Machine-learning estimates, not calculations

formula, theory, remark, work of separation [J/m2]
ZrRu(110) grown on lithium bromide (110), ML-predicted r2SCAN+rVV10, this method failed a lab check: work of separation, 0.88
dinickel silicide (001) grown on rhenium(0001), ML-predicted r2SCAN+rVV10, -, 4.69